Throughout this document, values are a machine-learned model's estimates of what the named functional would produce, not calculations or measurements. Some random noise has been added.

Entry for an interstitial Mo atom at the interface that Si(110) forms with HfN (remark: an idealized interface): ML-predicted r2SCAN bulk-to-interface transfer energy (dopant energy at the best interface site minus that in the semiconductor) = -1.28 eV.
Within the ML-predicted r2SCAN approximation, the segregation energy (negative when the best interface site is more stable than a site inside the semiconductor) for the Al interstitial sitting between the CaGe film and the Ge(001) surface (remark: an idealized interface) takes the value about -1.3 eV.
What does ML-predicted r2SCAN give for the minimum segregation energy (interface minus semiconductor interior, at the most favourable site) of a substitutional Sn atom at an interface site in the WGe2/Si(110) stack (remark: an idealized interface)? about 0.0 eV.
This section concerns RhIn on Si(001) with an extra Zn atom between lattice sites at the interface (remark: an idealized interface), whose interface segregation energy (referenced to the dopant inside the semiconductor, negative if the best interface site attracts it) in ML-predicted r2SCAN is about -2.6 eV.
